## CdTe(110) [F4̄3m]/SrO₂(001) [I4/mmm]
ML-r2SCAN+rVV10 results
remark: this method failed a lab check
work of separation: 0.3 J/m2

## Ir₂Si(010) [Pnma]/Pt₂Si(101) [I4/mmm], fit 2
ML-r2SCAN+rVV10 results
remark: this method failed a lab check
work of separation: 3.2 J/m2

## TaB₂(101̄1) [P6/mmm]/SnGe(110) [F4̄3m]
ML-r2SCAN+rVV10 results
remark: this method failed a lab check
work of separation: 1.6 J/m2

## R-3 ZnGeO3(0001) on P42/mnm ZnSb2O6(100)
ML-r2SCAN+rVV10 results
remark: this method failed a lab check
work of separation: 0.5 J/m2

## Mo₂B(101) [I4/mcm]/NbB(010) [Cmcm], fit 2
ML-r2SCAN+rVV10 results
remark: this method failed a lab check
work of separation: 5.7 J/m2

## YSb(100) [Fm3̄m]/InAlN₂(100) [Pmc2₁] [wurtzite (11-20)]
ML-r2SCAN+rVV10 results
remark: this method failed a lab check
work of separation: 1.4 J/m2

## TaRu(101) [P4/mmm]/Ti₂AlN(0001) [P6₃/mmc], fit 2
ML-r2SCAN+rVV10 results
remark: this method failed a lab check
work of separation: 5.2 J/m2

## SrMg₂N₂(0001) [P3̄m1]/AlAs(110) [F4̄3m]
ML-r2SCAN+rVV10 results
remark: this method failed a lab check
work of separation: 0.9 J/m2

## Ti₃AlC₂(0001) [P6₃/mmc]/BaF₂(110) [Fm3̄m]
ML-r2SCAN+rVV10 results
remark: this method failed a lab check
work of separation: 0.9 J/m2

## Hf₂Te(001) [C2/m]/Co₂AlSi₂(112̄0) [P3̄m1]
ML-r2SCAN+rVV10 results
remark: this method failed a lab check
work of separation: 1.7 J/m2

## TaN(101̄1) [P6̄m2]/Pb₂ZrTiO₆(110) [I4mm] [perovskite (100)]
ML-r2SCAN+rVV10 results
remark: this method failed a lab check
work of separation: 3.5 J/m2

## HfO₂(010) [Pbca]/HfS₃(001) [P2₁/m]
ML-r2SCAN+rVV10 results
remark: this method failed a lab check
work of separation: 0.4 J/m2

## Si₃Ge(112) [P4̄m2] [diamond structure (110)]/Sb₂S₃(101) [Pnma]
ML-r2SCAN+rVV10 results
remark: this method failed a lab check
work of separation: 1.2 J/m2

## Ru(0001) [P6₃/mmc]/TaO₂(101) [P4₂/mnm], fit 2
ML-r2SCAN+rVV10 results
remark: this method failed a lab check
work of separation: 3.3 J/m2

## Fm-3m NiSi2(111) on Pm-3m LaAlO3(110)
ML-r2SCAN+rVV10 results
remark: this method failed a lab check
work of separation: 1.4 J/m2

## BaAg₅(112̄1) [P6/mmm]/PbTiO₃(100) [P4mm], fit 2
ML-r2SCAN+rVV10 results
remark: this method failed a lab check
work of separation: 1.2 J/m2